crystal; space group; functional; remark; result
ScGaAu6; C2/m; ML-DFT-r2SCAN; -; incompressibility 129 GPa
full-Heusler CrRu₂Si; -; ML-DFT-r2SCAN; -; ε_∞ 30.5
rhombohedral AsBeBrCa; R3̄m; ML-r2SCAN+rVV10; -; m_h* 0.75 mₑ
amorphous Ta50Mo34Ni16; -; ML-DFT-r2SCAN; a learned potential made the glass; density ρ 13.57 g/cm^3